Provenance: each value below was estimated by a machine-learned model emulating the named method, and none was calculated or measured. Some random noise has been added.

The short answer is that the ML-DFT-HSE06 E_b (neutral defects, positive = bound) for a substitutional bromine impurity at the nitrogen site next to a substitutional silicon impurity at the nitrogen site in AlN (aluminum nitride) is about 3.8 eV.
We report the ML-DFT-r2SCAN work of separation (relaxed separated slabs minus the joined interface, per unit area, with the impurity on its preferred side) for the interface between CoAl(110) and TiC(001) (rock salt type) containing 1.8e14 hydrogen atoms per square centimetre (remark: not checked against measurements) as 2.1 J/m2.
Note that the ML-r²SCAN+rVV10 relaxed work of adhesion for the Pt(111)/WO3(010) (monoclinic tungsten trioxide type) boundary decorated with 10.8 atoms/nm² of carbon (remark: this method failed a lab check: a work of adhesion's change between two substrates) is about 1.0 J/m2.
For Ca on Si's site next to Sc on Si's site in diamond cubic Si (Fd-3m), the binding energy (energy cost of separating the pair) for neutral pair from neutral constituents expected from ML-DFT-HSE06 is 2.74 eV.
Using ML-DFT-r2SCAN, we find that the interfacial segregation energy (energy at the preferred interface site, taking the semiconductor interior as zero) for an extra ruthenium atom between lattice sites in the interfacial region of Be/Si(110) (remark: an idealized interface) is -1.8 eV.
If you need the total binding energy (fully separated minus clustered, neutral charge states throughout) for a cluster of one Sn and two Be substituted next to a vacancy in diamond cubic Si (Fd-3m), ML-DFT-HSE06 gives 4.2 eV.
The ML-DFT-HSE06 prediction for the pair binding energy (neutral pair from neutral constituents, positive if bound) of interstitial C adjacent to interstitial Fe in fluorite CeO2 is 3.6 eV.
Modelling sulfur occupying one Ge site at the Ge(100) face beneath a layer of Yb3Si5 (remark: an idealized interface) with ML-DFT-r2SCAN, one finds that the segregation energy (minimum dopant energy over interface sites minus its energy within the semiconductor) is about -2.3 eV.
Estimated E_bind (positive means attraction) for neutral defects for a Si(O)-P(La) pair in rhombohedral lanthanum aluminium oxide (R-3c) (ML-DFT-HSE06): 6.0 eV.
